compound & symmetry & theory & result \\
\hline
Co3YP2 & C2/m & ML-r2SCAN & interband contribution to ε2 at 2 eV 19.5 \\
NiSc3Hf4 & Pmmm & ML-r2SCAN & θCW 77 K \\